Neural-network predictions for known or invented materials

We ran ML-r²SCAN+rVV10 on a neutral Sb vacancy in TlSb5S8 in Pc (Sb-rich) and found that its formation energy is 1.92 eV.

We ran ML-r²SCAN on a neutral vacant nitrogen site (VN) in Ra15Cr2Co3N15 in P-6m2, #187 (at the N-rich extreme) and found that its formation energy is 1.26 eV.